Crystal	Space group	Theory	Valence-band spin-splitting coefficient α [eV Å]
C6H10AuBr	P41	ML-r2SCAN with spin–orbit coupling	0.139
C12H11Ge3OTe	P-1	ML-r2SCAN with spin–orbit coupling	0.000
As2P3Se9	P3m1	ML-r2SCAN with spin–orbit coupling	0.234
K3Na2InO4	P2_1/c	ML-r2SCAN with spin–orbit coupling	0.000